Formula  Space group  Case  Functional  VBM depth below vacuum [eV]
cadmium zirconium oxide Cd2ZrO6  Immm, orthorhombic  (001) facet  ML-r²SCAN  5.79
potassium thorium selenide K2Th2Se5  Cmce, orthorhombic  (010) facet  ML-r²SCAN  3.43
platinum chromium iron oxide PtCrFeO5  Pbam, orthorhombic  (230) facet  ML-r²SCAN  5.69
(001)-oriented LiSc(CN2)2 surface  Pbcn, orthorhombic  -  ML-r²SCAN  6.32
barium mercury cadmium fluoride BaHg2Cd3F12  Pmm2, orthorhombic  (110) facet  ML-r2SCAN+rVV10  7.65
sodium indium phosphide Na3InP2  Ibam, orthorhombic  (010) facet  ML-r²SCAN  3.08
zirconium tin oxide ZrSn3O8  P-1, triclinic  (1-10) facet  ML-r²SCAN  7.34
(001)-oriented CuGeO3 surface  Pmma, orthorhombic  -  ML-r2SCAN+rVV10  7.11